Estimated by a model fitted to DFT

| crystal | method | remark | result |
|---|---|---|---|
| hexagonal WC(10-10)/cubic NbO(110) stack | surrogate r2SCAN+rVV10 | - | ideal work of separation (W_sep) 2.46 J/m^2 |
| B2 TiTc(100)/tetragonal V8N(110) stack | surrogate r2SCAN+rVV10 | - | ideal work of separation (W_sep) 6.82 J/m^2 |
| orthorhombic Mo2C(010)/cubic GaN(110) stack | surrogate r2SCAN+rVV10 | this method failed a lab check: work of separation | ideal work of separation (W_sep) 3.13 J/m^2 |
| tetragonal MnIr(112)/tetragonal Ba4Sb2O(101) stack | surrogate r2SCAN+rVV10 | this method failed a lab check: work of separation | ideal work of separation (W_sep) 1.66 J/m^2 |
| hexagonal Ti(0001)/cubic CoSi(110) stack | surrogate r2SCAN+rVV10 | - | ideal work of separation (W_sep) 4.33 J/m^2 |
| cubic KBr(110)/cubic HfPdSn(110) stack | surrogate r2SCAN+rVV10 | - | ideal work of separation (W_sep) 0.92 J/m^2 |
| I41/amd Sn(101) on P-6m2 MoP(0001) | surrogate r2SCAN+rVV10 | - | ideal work of separation (W_sep) 4.04 J/m^2 |
| NbB(010) (CrB type) with a Cd(0001) overlayer | surrogate r2SCAN+rVV10 | this method has passed no lab check, and failed one on pairs that react | separation work 2.62 J/m^2 |
| Pnma Ir3Si4(100) on P42/mnm SnO2(101) | surrogate r2SCAN+rVV10 | this method failed a lab check: work of separation | ideal work of separation (W_sep) 3.13 J/m^2 |
| fcc Pb(100)/tetragonal LaOF(001) stack | surrogate r2SCAN+rVV10 | this method failed a lab check: work of separation | ideal work of separation (W_sep) 0.37 J/m^2 |
| trigonal IrGe4(10-11)/cubic HfPdSn(100) stack | surrogate r2SCAN+rVV10 | this method failed a lab check: work of separation | ideal work of separation (W_sep) 2.07 J/m^2 |
| R-3m LiPb(11-20) on P63/mmc Tm(0001) | surrogate r2SCAN+rVV10 | - | ideal work of separation (W_sep) 1.86 J/m^2 |
| tetragonal V3B2(100)/CsCl-type TbZn(110) stack | surrogate r2SCAN+rVV10 | - | ideal work of separation (W_sep) 3.52 J/m^2 |
| hexagonal Dy(0001)/cubic TaC(100) stack | surrogate r2SCAN+rVV10 | - | ideal work of separation (W_sep) 2.88 J/m^2 |
| cubic Si(111)/β-BaO2H2(001) stack | surrogate r2SCAN+rVV10 | - | ideal work of separation (W_sep) 1.21 J/m^2 |
| fcc Au(110)/monoclinic Bi2In4S9(001) stack | surrogate r2SCAN+rVV10 | this method failed a lab check: work of separation | ideal work of separation (W_sep) 1.1 J/m^2 |
| P212121 KAs(001) on Pnnm OsSb2(101) | surrogate r2SCAN+rVV10 | - | ideal work of separation (W_sep) 0.8 J/m^2 |
| monoclinic CoGe(001)/cubic YSe(100) stack | surrogate r2SCAN+rVV10 | - | ideal work of separation (W_sep) 2.48 J/m^2 |
| 413 MAX phase AlTi4N3(0001)/monoclinic ZnV2O6(10-1) stack | surrogate r2SCAN+rVV10 | this method failed a lab check: work of separation | ideal work of separation (W_sep) 4.39 J/m^2 |
| Pnma NiSi(001) on Fm-3m LaH2(111) | surrogate r2SCAN+rVV10 | - | ideal work of separation (W_sep) 2.14 J/m^2 |
| Im-3m Mo(111) on Fd-3m YRh2(100) | surrogate r2SCAN+rVV10 | - | ideal work of separation (W_sep) 4.11 J/m^2 |
| cubic MgAl2O4(100)/orthorhombic CsPbBr3(010) stack | surrogate r2SCAN+rVV10 | - | ideal work of separation (W_sep) 1.12 J/m^2 |
| cubic Cu3NbSe4(100)/cubic MgAl2O4(100) stack | surrogate r2SCAN+rVV10 | - | ideal work of separation (W_sep) 0.87 J/m^2 |
| tetragonal Sr3Ti2O7(001)/orthorhombic AlInN2(010) [wurtzite (10-10)] stack | surrogate r2SCAN+rVV10 | - | ideal work of separation (W_sep) 1.01 J/m^2 |
| hexagonal MgB2(10-10)/orthorhombic Zr2Se(010) stack | surrogate r2SCAN+rVV10 | - | ideal work of separation (W_sep) 4.5 J/m^2 |
| P63/mmc InSe(0001) on I4/mmm La2O2Te(101) | surrogate r2SCAN+rVV10 | - | ideal work of separation (W_sep) 0.38 J/m^2 |
| cubic La(100)/orthorhombic YSi(001) stack | surrogate r2SCAN+rVV10 | - | ideal work of separation (W_sep) 1.91 J/m^2 |
| LaGaO3(120) (orthorhombic perovskite type) with an Al3Sc(111) overlayer | surrogate r2SCAN+rVV10 | this method failed a lab check: a work of adhesion's change between two substrates | separation work 1.57 J/m^2 |
| bcc Mo(100)/cubic CsH(100) stack | surrogate r2SCAN+rVV10 | this method failed a lab check: work of separation | ideal work of separation (W_sep) 1.15 J/m^2 |
| cubic NiMnSb(110)/cubic CoSi2(110) stack | surrogate r2SCAN+rVV10 | - | ideal work of separation (W_sep) 2.8 J/m^2 |
| tetragonal YSi2(101)/trigonal BaMg2Bi2(10-11) stack | surrogate r2SCAN+rVV10 | this method failed a lab check: work of separation | ideal work of separation (W_sep) 0.95 J/m^2 |
| tetragonal Ta2Ni(110)/cubic LaP(100) stack | surrogate r2SCAN+rVV10 | this method failed a lab check: work of separation | ideal work of separation (W_sep) 2.91 J/m^2 |